formula, symmetry, system, theory, result
Sn3Ge5S12, P21, (013) surface, an ML model of the study of adsorption in HSE06 (starting from r2SCAN's structures), HSE06 adsorption energy of OH 0.50 eV
C8H7N3O4, P-1, (100) surface, ML-RPBE, energy of adsorption of OH (GGA-RPBE) 1.32 eV